Predictions of a model fitted to DFT for materials that may not exist:

## Ti₃Nb₂Rh in Cmmm
ML-r²SCAN results
interband contribution to ε_2 at 1.5 eV: 35.5

## BaLa₂AgS₄ in Cmcm
ML-r2SCAN+rVV10 results
interband contribution to ε_2 at 1.5 eV: 1.16

## Ba₃YB₂₄ in P4/mmm
ML-r²SCAN results
interband contribution to ε_2 at 1.5 eV: 0.74

## Pd₄Pt₅Fe in P4/mmm
ML-r²SCAN results
interband contribution to ε_2 at 1.5 eV: 31.6

## Rh₂AuNi₄ in R3̄m
ML-r²SCAN results
interband contribution to ε_2 at 1.5 eV: 32.9

## Ca₅PdGa₂ in I4/mcm
ML-r²SCAN results
interband contribution to ε_2 at 1.5 eV: 17.6

## GaAg₃ in R3̄m
ML-r²SCAN results
interband contribution to ε_2 at 1.5 eV: 16.8

## Zr₃Co₂AuZn₃ in P6̄2m
ML-r²SCAN results
interband contribution to ε_2 at 1.5 eV: 23.6

## Sr₂Zn₆Fe in C2/m
ML-r²SCAN results
interband contribution to ε_2 at 1.5 eV: 28.8

## Y₂CuZn in R3m
ML-r2SCAN+rVV10 results
interband contribution to ε_2 at 1.5 eV: 20.0

## La₄Al₉Zn₂Pd₇ in P4mm
ML-r²SCAN results
interband contribution to ε_2 at 1.5 eV: 17.3

## V₇In₂Ag₂Pt₃ in C2/m
ML-r²SCAN results
interband contribution to ε_2 at 1.5 eV: 27.8

## RuCu₂Al₃ in P4/mmm
ML-r²SCAN results
interband contribution to ε_2 at 1.5 eV: 21.5

## Mn₄Al₃Fe₁₂Mo₄Pd in R3m
ML-r²SCAN results
interband contribution to ε_2 at 1.5 eV: 35.7

## SbHfZn₁₇ in R3m
ML-r²SCAN results
interband contribution to ε_2 at 1.5 eV: 43.8

## CoZn₂In in Cmcm
ML-r²SCAN results
interband contribution to ε_2 at 1.5 eV: 31.0